crystal, space group, case, functional, predicted band gap energy at the crystal face [eV]
GdWO4Cl, P-1, (001) surface, ML-DFT-r2SCAN, 3.7
LaNaTeS, R-3m, (10-14) surface, ML-r²SCAN+rVV10, 2.2